Estimates from a network trained on simulations

Calculations on NaH2PO4 [Fdd2] (at 300 K) with ML-DFT-r2SCAN yield a coherences' conductivity κC as a percentage of total lattice thermal conductivity of 20.7.

Calculations on Cu12In3YO18 [P-1] with ML-r²SCAN+U yield an energy of the lowest non-ferromagnetic order relative to the ferromagnetic state of -58 meV per magnetic atom.